Surrogate-model predictions

{"compound": "Fd-3m Ge(111) on P-3m1 CaMg2N2(10-11)", "method": "ML-predicted r2SCAN+rVV10", "work of separation [J/m²]": 1.07}
{"compound": "hexagonal Ti3Se4(10-10)/rhombohedral InSe(0001)", "method": "ML-predicted r2SCAN+rVV10", "remark": "this method failed a lab check: work of separation", "work of separation [J/m²]": 0.62}
{"compound": "hexagonal Mn5Ge3(10-10)/cubic C(110)", "method": "ML-predicted r2SCAN+rVV10", "remark": "this method failed a lab check: work of separation", "work of separation [J/m²]": 3.49}
{"compound": "Fe(110) on ZrO2-ended BaZrO3(001) (cubic perovskite structure)", "method": "ML-predicted r2SCAN+rVV10", "remark": "this method failed a lab check: a work of adhesion's change between two substrates", "work of separation [J/m²]": 1.64}
{"compound": "orthorhombic Al4CO4(110)/tetragonal GeO2(101)", "method": "ML-predicted r2SCAN+rVV10", "work of separation [J/m²]": 1.71}
{"compound": "Pm-3m ScAl3(110) on P212121 KAs(010)", "method": "ML-predicted r2SCAN+rVV10", "remark": "this method failed a lab check: work of separation", "work of separation [J/m²]": 0.74}
{"compound": "P63/mmc V2GaC(0001) on Pbcn FeAl3Si2(001)", "method": "ML-predicted r2SCAN+rVV10", "work of separation [J/m²]": 4.16}
{"compound": "hexagonal LiO(10-10)/rhombohedral Sb2Te2Se(0001)", "method": "ML-predicted r2SCAN+rVV10", "work of separation [J/m²]": 0.24}